Machine-learning estimates for materials that may not exist (not calculations).

formula  symmetry  theory  band gap pressure coefficient [meV/GPa]
Hf2S4O  No. 4  ML-r2SCAN+rVV10  -32
LiAuGa2Se4 (lithium gold gallium selenide)  No. 82  ML-r2SCAN+rVV10  71